Machine-learning estimates, not calculations

Compound; Method; Remark; Ideal work of separation (W_sep) [J/m²]
1T-PtTe₂(0001) on orthorhombic Mo₂C(101); ML-r2SCAN+rVV10; -; 2.1
hexagonal C(0001) on monoclinic ZrS₃(001); ML-r2SCAN+rVV10; this method failed a lab check: work of separation; 0.3